Estimates for ideal, clean interfaces

When Pnma IrGe(001) on Pm-3m VIr3(100) is calculated with surrogate r2SCAN+rVV10, the separation work is 4.46 J/m2.

When tetragonal HfSiS(001)/tetragonal SrMoO$_4$(001) is calculated with surrogate r2SCAN+rVV10 (remark: this method failed a lab check: work of separation), the separation work is 0.36 J/m2.

We ran surrogate r2SCAN+rVV10 on hexagonal Pd$_2$Si(11-21)/cubic LaMg(111) and found that its separation work is 2.56 J/m2.

We ran surrogate r2SCAN+rVV10 on orthorhombic ScSi(001)/orthorhombic FeB(001) and found that its separation work is 2.77 J/m2.

We ran surrogate r2SCAN+rVV10 on trigonal Te(10-10)/tetragonal ZnGeAs$_2$(100) and found that its separation work is 0.62 J/m2.

When Fm-3m Cu(111) on Pnma Ir2Si(010) is calculated with surrogate r2SCAN+rVV10, the separation work is 3.74 J/m2.

We ran surrogate r2SCAN+rVV10 on Fd-3m Ge(100) on I4/mmm Sr3Ti2O7(001) and found that its separation work is 1.41 J/m2.

When antifluorite Na$_2$O(111)/triclinic Bi$_4$O$_7$(010) is calculated with surrogate r2SCAN+rVV10, the separation work is 1.28 J/m2.

We ran surrogate r2SCAN+rVV10 on tetragonal MoO$_2$(100)/orthorhombic Si$_2$N$_2$O(100) (remark: this method failed a lab check: work of separation) and found that its separation work is 3.59 J/m2.

When tetragonal Ta$_5$Si$_3$(110)/trigonal GeO$_2$(10-11) is calculated with surrogate r2SCAN+rVV10 (remark: this method failed a lab check: work of separation), the separation work is 3.39 J/m2.

We ran surrogate r2SCAN+rVV10 on cubic MgAu(110)/β-Mo$_2$N(100) and found that its separation work is 2.26 J/m2.

We ran surrogate r2SCAN+rVV10 on cubic Fe(110)/orthorhombic ScGe$_2$(021) and found that its separation work is 3.16 J/m2.

When Fd-3m ScNi2(100) on P42/mnm SnO2(100) is calculated with surrogate r2SCAN+rVV10 (remark: this method failed a lab check: work of separation), the separation work is 3.91 J/m2.

When Pa-3 PdSb2(111) on I4/mmm MoSi2(001) is calculated with surrogate r2SCAN+rVV10, the separation work is 2.57 J/m2.

When tetragonal Hf$_3$Si$_2$(100)/α-Ti$_2$Se(100) is calculated with surrogate r2SCAN+rVV10, the separation work is 3.11 J/m2.

When X$_1$-La$_2$SiO$_5$(100)/c-BN(110) is calculated with surrogate r2SCAN+rVV10, the separation work is 1.18 J/m2.

We ran surrogate r2SCAN+rVV10 on Fm-3m Pd(111) on Cmc21 BaMgF4(010) (remark: this method failed a lab check: work of separation) and found that its separation work is 0.51 J/m2.

When fcc Ac(111)/L21 Co$_2$MnAl(100) is calculated with surrogate r2SCAN+rVV10, the separation work is 2.94 J/m2.

We ran surrogate r2SCAN+rVV10 on β-Ta$_2$N(0001)/fluorite-type PtIn$_2$(111) and found that its separation work is 2.99 J/m2.

We ran surrogate r2SCAN+rVV10 on orthorhombic Ba$_2$ZnAs$_2$(010)/monoclinic Ga$_2$O$_3$(100) and found that its separation work is 0.7 J/m2.

We ran surrogate r2SCAN+rVV10 on orthorhombic Pd$_3$B(001)/trigonal SiO$_2$(10-10) (remark: this method failed a lab check: work of separation) and found that its separation work is 1.85 J/m2.

We ran surrogate r2SCAN+rVV10 on CsCl-type HoHg(110)/orthorhombic Ag$_2$BaSnS$_4$(100) (remark: this method failed a lab check: work of separation) and found that its separation work is 1.86 J/m2.

We ran surrogate r2SCAN+rVV10 on tetragonal Zr$_9$S$_2$(001)/trigonal Ti$_3$O(10-10) and found that its separation work is 3.67 J/m2.

When hcp Lu(0001)/TiSi$_2$(111) (Fddd) is calculated with surrogate r2SCAN+rVV10, the separation work is 3.22 J/m2.

We ran surrogate r2SCAN+rVV10 on Pnma SrCaSi(001) on Imm2 SrSi6N8(010) and found that its separation work is 1.77 J/m2.

When hexagonal Ru(0001)/rhombohedral MgCN$_2$(01-12) is calculated with surrogate r2SCAN+rVV10 (remark: this method failed a lab check: work of separation), the separation work is 0.89 J/m2.

We ran surrogate r2SCAN+rVV10 on P-6m2 WN(0001) on Fm-3m ZrB12(111) and found that its separation work is 6.77 J/m2.

When hexagonal Hf$_2$S(0001)/rock-salt KI(100) is calculated with surrogate r2SCAN+rVV10 (remark: this method failed a lab check: work of separation), the separation work is 0.51 J/m2.

When cubic RuAl(111)/fcc Cu(100) is calculated with surrogate r2SCAN+rVV10, the separation work is 3.63 J/m2.

We ran surrogate r2SCAN+rVV10 on hexagonal TiB$_2$(0001)/hexagonal TlInS$_2$(0001) (remark: this method failed a lab check: work of separation) and found that its separation work is 1.08 J/m2.

When cubic CoGa(111)/cubic Ir(111) is calculated with surrogate r2SCAN+rVV10, the separation work is 4.56 J/m2.

We ran surrogate r2SCAN+rVV10 on hexagonal Tm(10-11)/half-Heusler TmNiSb(110) (remark: this method failed a lab check: work of separation) and found that its separation work is 2.48 J/m2.